Every entry in this file is a machine-learned estimate of what the listed functional would return, not a calculated or measured result. Some random noise has been added.

Here the pair dissociation energy (energy needed to split the neutral pair into isolated neutral defects) for the nearest-neighbour configuration of the H-on-O substitution and a single Sr atom replacing Al in θ-Al2O3 is given by surrogate HSE06 as 1.7 eV.
Applied to substitutional Ba on the Ge site paired with the Sc_i defect at nearest-neighbour distance in SiGe (F-43m), surrogate HSE06 gives the defect binding energy (pair and separate parts all uncharged, positive means bound) as about 2.35 eV.
What does surrogate r2SCAN give for the segregation energy (energy change on moving the dopant from inside the semiconductor to its most stable interface site) of the Na interstitial at the Si(001) face beneath a layer of Er (hcp) (remark: an idealized interface)? -1.4 eV.
As for an added B atom on top of the layer and an adsorbed Sc atom side by side in monolayer MoS2, the neutral binding energy (referenced to the two isolated neutral defects, positive if pairing is favoured) with surrogate HSE06 comes out at 3.6 eV.
The association energy (energy released on pairing, with all species neutral) for one Co atom in an interstitial position and one Zr atom in an interstitial position in adjacent positions in the In2O3 (Ia-3) lattice, according to surrogate HSE06, is about 0.5 eV.
Within surrogate HSE06, the pair dissociation energy (energy needed to split the neutral pair into isolated neutral defects) for a single O interstitial with substitutional Li on the Ca site as its nearest neighbour in fluorite CaF2 comes to 2.07 eV.
[surrogate r2SCAN] The segregation energy (dopant energy at the best interface site minus that inside the semiconductor) for a single Hf interstitial where amorphous TaYO4 meets Si(001) (remark: an idealized interface; a learned potential made the glass) is -1.5 eV.
In the surrogate r2SCAN+rVV10 description of the W(110)/ZrO2(110) (polar orthorhombic hafnia structure) stack with an amount of Si equivalent to 0.36 ML between the layers (remark: this method failed a lab check: a work of adhesion's change between two substrates), the work of separation (relaxed separated slabs minus the joined interface, per unit area, with the impurity on its preferred side) is 1.6 J/m2.
Method: surrogate r2SCAN; property: film-substrate work of separation (including relaxation, with the impurity remaining on the surface where it is more stable); structure: an overlayer of TiAl(101) on NiGe(111) (MnP structure) with C at a coverage of 3/4 ML at the buried interface (remark: not checked against measurements); value: 1.4 J/m².
Note that the surrogate HSE06 binding energy for tetragonal SrTiO3 containing Br on the O sublattice and N substituting for O as nearest neighbours (remark: all defects neutral) is 2.7 eV.
The surrogate HSE06 functional places the binding energy of the added interstitial for the Na_i defect attached to a single P4V defect in Si (Fd-3m) (remark: all defects neutral) at about 2.9 eV.
The entry for the In_Al substitutional defect and an interstitial Cu atom on neighbouring sites in AlAs records the surrogate HSE06 neutral-pair binding energy as 0.3 eV.
Turning to an overlayer of Cr(110) on LaScO3(100) (orthorhombic perovskite structure) with S impurities at 4.4e14 cm⁻² at the buried interface (remark: not checked against measurements), the surrogate r2SCAN work of separation (relaxed, with the impurity staying on whichever surface gives the lower energy) amounts to about 0.8 J/m2.
Modelling zircon, ZrSiO4 containing a single W interstitial and the Sc_Si substitutional defect as nearest neighbours with surrogate HSE06, one finds that the defect binding energy (pair and separate parts all uncharged, positive means bound) is 5.6 eV.
Property: relaxed separation work (lower of the values for leaving the impurity on the film or on the substrate); system: the Ce(001)/TaSi2(10-11) (C40 structure) stack with 4.5 atoms of H per square nanometre between the layers (remark: this method has passed no lab check, and failed one on pairs that react); surrogate r2SCAN+rVV10 value: about 3.0 J/m2.
According to surrogate HSE06, the defect-pair binding energy for the 1NN complex of Co occupying one Ge site with interstitial Cu in SiGe, ordered as zinc blende (the real alloy is random) (remark: all defects neutral) equals 1.44 eV.
